Formula & Symmetry & Theory & Average phonon wavenumber [1/cm] \\
\hline
NaFeTeF & P4/nmm & ML-DFT (r2SCAN) & 164 \\
Ru2 Si3 & No. 227 & ML-DFT (r2SCAN) & 263 \\
SrSn3O4 & Pmn21 & ML-DFT (r2SCAN) & 258 \\
Ru2 Sr1 & No. 194 & ML-DFT (r2SCAN) & 126 \\